orthorhombic Cr2 O6 Ti1 (space group Cmce) was studied in ML-r2SCAN+U+rVV10, where its predicted smallest direct gap equals 0.5 eV.